Values estimated by a neural network for possibly hypothetical materials

We ran ML-r²SCAN+rVV10 on Zn and Hg on each other's sites in tetragonal Hg1 Te4 Zn3 (#115) (charge: 0) and found that its close anti-site pair energy is -0.05 eV.